Sc$_2$F has a room-temperature ML-estimated Debye temperature θ_D of 397 K. CsSnP has a room-temperature ML-estimated Debye temperature θ_D of 196 K.